Formula, Functional, Remark, Work of separation [J/m²]
CoB (210)/Bi2Se3O10 (110) junction, ML-r2SCAN+rVV10, this method failed a lab check, 0.95
PrH2 (111)/Ba2ZrS4 (001) junction, ML-r2SCAN+rVV10, this method failed a lab check, 0.79
"BaS (100)/InSe (0001) [P6_3/mmc] junction, lattice match 2", ML-r2SCAN+rVV10, this method failed a lab check, 0.29
P63/mmc ZrNi3(10-11) on P63/mmc Ti2AlN(0001), ML-r2SCAN+rVV10, this method failed a lab check, 5.01
Ag (100)/CoSb3 (110) junction, ML-r2SCAN+rVV10, this method failed a lab check, 1.65
"TiSe (10-10)/NbP (101) junction, lattice match 4", ML-r2SCAN+rVV10, this method failed a lab check, 1.88
F-43m CuBr(110) on Pm-3m ZrIr3(100), ML-r2SCAN+rVV10, this method failed a lab check, 2.27
"IrGe (011)/Ir (100) junction, lattice match 3", ML-r2SCAN+rVV10, this method failed a lab check, 3.89
YScO3 (001)/CaMg2Sb2 (10-11) junction, ML-r2SCAN+rVV10, this method failed a lab check, 0.97
"AlSb (110)/SnO2 (110) junction, lattice match 2", ML-r2SCAN+rVV10, this method failed a lab check, 1.49
MgMoO4 (110)/Ta4AlC3 (0001) junction, ML-r2SCAN+rVV10, this method failed a lab check, 2.18
F-43m SiC(110) on P213 PtAl(100), ML-r2SCAN+rVV10, this method failed a lab check, 2.72
Bi4Si3O12 (110)/GeS (100) junction, ML-r2SCAN+rVV10, this method failed a lab check, 0.36
R3c BiAlO3(11-20) on P63/mmc Sc2O2S(0001), ML-r2SCAN+rVV10, this method failed a lab check, 1.52
"tetragonal PbTiO3 (100)/Bi2MoO6 (110) junction, lattice match 2", ML-r2SCAN+rVV10, this method failed a lab check, 1.01
Pnma Ni2Ge(001) on Im-3m Fe(110), ML-r2SCAN+rVV10, this method failed a lab check, 4.19
RuAl2 (111)/MgB4 (100) junction, ML-r2SCAN+rVV10, this method failed a lab check, 2.14
Sc3InN (110)/Nd2O2Te (103) junction, ML-r2SCAN+rVV10, this method failed a lab check, 1.37
Fm-3m BaS(100) on Pmn21 AgCu2PS4(010), ML-r2SCAN+rVV10, this method failed a lab check, 0.51
ZnWO4 (111)/CuAl2 (101) junction, ML-r2SCAN+rVV10, this method failed a lab check, 1.55
ScPd3 (100)/ZnSe (110) junction, ML-r2SCAN+rVV10, this method failed a lab check, 1.71
cubic GeTe (100)/La3TaO7 (001) junction, ML-r2SCAN+rVV10, this method failed a lab check, 0.81
RbLuS2 (0001)/AlP (110) junction, ML-r2SCAN+rVV10, this method failed a lab check, 0.24
AlF3 (01-12)/Nb5Si3 (110) junction, ML-r2SCAN+rVV10, this method failed a lab check, 1.20
V8N (110)/Si2N2O (010) junction, ML-r2SCAN+rVV10, this method failed a lab check, 3.53
YAlO3 (100)/PbI2 (0001) [4H polytype] junction, ML-r2SCAN+rVV10, this method failed a lab check, 0.33
R-3c IrF3(10-11) on P42/mnm SnO2(110), ML-r2SCAN+rVV10, this method failed a lab check, 1.86
Pca21 Bi2MoO6(120) on F-43m GaP(100), ML-r2SCAN+rVV10, this method failed a lab check, 0.98
HfMo2 (100)/SrMnO3 (100) junction, ML-r2SCAN+rVV10, this method failed a lab check, 5.57
MgGeAs2 (110)/SrMg2Bi2 (0001) junction, ML-r2SCAN+rVV10, this method failed a lab check, 0.73
ScF3 (110)/CoAl2O4 (100) junction, ML-r2SCAN+rVV10, this method failed a lab check, 2.69
NdS (100)/PbS (100) junction, ML-r2SCAN+rVV10, this method failed a lab check, 1.05